Estimates, from a fitted model

# ML-estimated band gap E_g [eV]; ML-estimated compression modulus [GPa]; ML-estimated volume per atom [Å³]; ML-estimated Debye temperature Θ_D [K]
Pb$_{0.96}$Sn$_{0.04}$S is 0.42 53 26.1 190
SnTe0.01S0.99 is 1.10 35.2 24.6 220
Rb$_2$Sn$_2$I$_3$Br$_3$ is 1.73 14.6 40.0 120
P$_{0.28}$Nb$_{0.72}$O$_2$ is 2.52 106 12.59 460
In$_{0.8}$Ga$_{0.2}$AgTe$_2$ is 1.05 36.4 32.1 160
AgAsIn$_2$S$_6$ is 2.14 32.8 22.7 220
Eu$_2$Te$_2$O$_7$ is 2.86 81 14.84 310
Cl6Cs2KV is 2.55 18.3 30.0 170
SnAsSe is 0.81 34.6 24.9 210
In$_{0.2}$Sn$_{0.8}$Te is 0.20 37.4 31.6 180
Sr$_3$BiN$_{0.85}$C$_{0.15}$ is 0.81 48.1 28.6 250
LaReO$_3$ is 0.13 168 12.91 370
Al$_{0.73}$In$_{0.27}$Sb is 1.42 54 30.1 260
BiCo0.97Ni0.03O3 is 1.75 86 13.00 290
Y2W3S9 is 0.99 73 19.94 280
Rb$_4$Sn(AsSe$_3$)$_4$ is 1.55 16.7 30.7 150
La$_3$AlCuSe$_7$ is 2.05 56 25.4 240
GaCuBiSe$_4$ is 0.97 36.4 24.9 190
RbNb3S8 is 1.30 30.7 23.8 220
ZnSe0.95Te0.05 (F-43m) is 2.55 63 23.0 270
P2S5 (P21/c) is 3.18 10.4 25.0 210
CoSn$_{0.03}$Si$_{2.97}$P$_3$ is 1.40 119 15.50 610
Ti0.92Mg0.08O2 is 3.21 192 10.99 690
SrCaAl$_{0.48}$Fe$_{3.52}$O$_8$ is 2.20 121 12.62 470
Ca1.79Er1.21O4 is 5.48 115 14.17 440
Rb$_{19}$Cd$_7$H$_{19}$C$_4$Se$_{19}$N$_4$ is 2.38 17.9 23.9 160
C1.6Si0.4H3O3N is 4.23 16.2 9.99 340
Al$_7$P$_4$Sb$_3$ is 1.79 75 23.8 380
Nd$_2$Se$_4$TlV is 0.83 54 25.6 190
Cs$_2$Se$_{0.01}$S$_{0.99}$ is 3.25 15.5 40.3 120
CsPbBr$_{0.33}$Cl$_{2.67}$ is 2.86 19.4 35.0 140
LiSmSiS$_4$ is 3.41 47.1 21.2 300